Approximate values: calculated results with some random noise added.

Evaluating the hole barrier from the bottom layer into the top layer for WTeSe on PdS2 (remark: this method failed a lab check: barrier for holes) with approximate r2SCAN+rVV10 with HSE06 band edges gives about -0.91 eV.
With the approximate HSE06 functional, the pair binding energy (neutral defects, positive means attraction) for a pair made of interstitial H and an Al substitutional (Hᵢ–Al_C) in C (Fd-3m, No. 227) works out to 3.4 eV.
In approximate r2SCAN, the minimum energy found with respect to the nearest pair for charge -1 and defect–defect distance 4.54 Å associated with a pair made of a P-on-N substitution and a Be-on-Ga substitution (P_N–Be_Ga) in wurtzite GaN (P6₃mc, No. 186) (remark: Be_Ga–P_N can rearrange into a lower defect) is 0.16 eV.
We report the approximate r2SCAN+rVV10 with HSE06 band edges hole barrier from the bottom layer into the top layer for a PtSSe/HfNI heterobilayer (remark: this method failed a lab check: barrier for holes) as about 0.8 eV.
What does approximate r2SCAN give for the upper limit of the migration energy for three-dimensional diffusion of vanadium migration by the interstitial mechanism in Al2O3 (C2/m, θ-phase, charge +2, unpaired electrons: 3) (remark: r2SCAN's barrier changed by +0.36 eV from the smaller supercell to the larger, so it may not be converged in the cell's size; By the program's test, r2SCAN's top is a crossing of two electronic states, and not a smooth saddle)? about 1.88 eV.
For a pair made of a Na-on-Cd substitution and an In-on-Cd substitution (Na_Cd–In_Cd) in sphalerite-type CdTe, we find the approximate HSE06 pair binding energy (neutral defects, positive means attraction) to be about 2.0 eV.
The value we adopt for the approximate HSE06 pair binding energy (neutral defects, positive means attraction) of a pair made of a C-on-N substitution and a B-on-Al substitution (C_N–B_Al) in wurtzite AlN is about 0.56 eV.
With exchange and correlation described by approximate r2SCAN (Ansatz, on VASP's structure), the electron SBH shift for the Se-on-Si defect in atomic layer 2 (site 2, next to 4 Si atoms) of the Si/amorphous Ni₀.₅₀Si₀.₅₀ junction, sample 4 is -0.64 eV.
Going by approximate HSE06, the 3D migration energy barrier E_m for vanadium migration by the interstitial mechanism in YOF (R-3m, rhombohedral, charge +2, unpaired electrons: 3) (remark: r2SCAN's barrier changed by +0.32 eV from the smaller supercell to the larger, so it may not be converged in the cell's size; In r2SCAN the search met a form with two or more host atoms on other elements' sites, 3.3 eV under the path's top) should be 4.3 eV.
The entry for interstitial F at the GaP/Si(001) interface (2D concentration of 1.69×10¹⁴ atoms per cm²) records the approximate r2SCAN relative energy of the interface interstitial (main interface site as zero) as 0.1 eV.
What does approximate r2SCAN (Ansatz, relaxing) give for the E_seg per defect of the Ru (10-13) grain boundary with substitutional S at both the loose and tight sites in a 2-fold supercell? about -1.20 eV.
For reference, the approximate r2SCAN diffusion activation energy Q for the Ga–vacancy pair moving on the Ni sublattice in fcc Ni is 2.66 eV.
Approximate HSE06 pair binding energy ((Al_Hf–F_O)⁻ from Al_Hf⁻ + F_O⁰, positive means attraction) for Al on Hf's site next to F on O's site in HfZrO4 (Pc, an ordered alloy): about 0.63 eV.
Within approximate r2SCAN+rVV10 with HSE06 band edges, the electron barrier from the bottom layer into the top layer for a WSTe/SnSe₂ heterobilayer (remark: unreliable, as it has next to no gap) comes to about 1.29 eV.
With the approximate r2SCAN functional, the minimum energy found with respect to the nearest pair for charge 0 and defect–defect distance 4.65 Å for a pair made of a P-on-Si substitution and a La-on-Hf substitution (P_Si–La_Hf) in HfSiO₄ (I4₁/amd, No. 141) works out to about 0.2 eV.
According to approximate HSE06, the pair binding energy (neutral defects, positive means attraction) for a pair made of a Cd vacancy and an In-on-Cd substitution (V_Cd–In_Cd) in zinc-blende CdTe (F-43m, No. 216) equals about 1.4 eV.
